Within ML-r²SCAN+rVV10, monolayer Sb2Te3 on Ag(110) is found to have a rigid work of separation of 0.87 J/m^2.
Within ML-r²SCAN+rVV10, 1L WSe2 on a RuO2(110) electrode is found to have a rigid work of separation of 0.42 J/m^2.
monolayer WSSe (Se side down) on Os(10-10) was studied in ML-r²SCAN+rVV10, where its rigid work of separation equals 1.35 J/m^2.
1L WSe2 on a CoSi2(110) electrode was studied in ML-r²SCAN+rVV10, where its rigid work of separation equals 0.51 J/m^2.
1L BiOCl on a RuAl(110) electrode was studied in ML-r²SCAN+rVV10, where its rigid work of separation equals 0.52 J/m^2.
Within ML-r²SCAN+rVV10, monolayer WSSe (S side down) on NiSi2(111) is found to have a rigid work of separation of 0.35 J/m^2.
Within ML-r²SCAN+rVV10, 1L phosphorene on a NbSe2 electrode is found to have a rigid work of separation of 0.31 J/m^2.
1L Bi2Te3 on a Bi(0001) electrode was studied in ML-r²SCAN+rVV10, where its rigid work of separation equals 0.34 J/m^2.